Estimated by a model fitted to DFT

4H-SiC, arsenic-bismuth pair (AsSi–BiSi); surrogate HSE06; binding energy of the complex ((As$_{\mathrm{Si}}$-Bi$_{\mathrm{Si}}$)$^{0}$ from As$_{\mathrm{Si}}^{+1}$ + Bi$_{\mathrm{Si}}^{-1}$, positive means attraction): 0.42 eV
zincblende Si$_{0.5}$Ge$_{0.5}$, substitutional gallium on the silicon site adjacent to the vanadium interstitial, an ordered alloy; ML-estimated HSE06; binding energy of the complex ((Ga$_{\mathrm{Si}}$-vanadium$_{\mathrm{i}}$)$^{0}$ from Ga$_{\mathrm{Si}}^{-1}$ + vanadium$_{\mathrm{i}}^{+1}$, positive means attraction): 0.51 eV
quartz-type GeO$_2$, barium-fluorine pair (Ba$_{\mathrm{Ge}}$–F$_{\mathrm{i}}$); ML-estimated HSE06; binding energy of the complex ((Ba$_{\mathrm{Ge}}$-F$_{\mathrm{i}}$)$^{-2}$ from Ba$_{\mathrm{Ge}}^{-1}$ + F$_{\mathrm{i}}^{-1}$, positive means attraction): 0.79 eV
2H-WSe$_2$, beryllium-lithium pair (Be$_{\mathrm{W}}$–Li$_{\mathrm{i}}$); surrogate HSE06; binding energy of the complex ((Be$_{\mathrm{W}}$-Li$_{\mathrm{i}}$)$^{-3}$ from Be$_{\mathrm{W}}^{-4}$ + Li$_{\mathrm{i}}^{+1}$, positive means attraction): 1.85 eV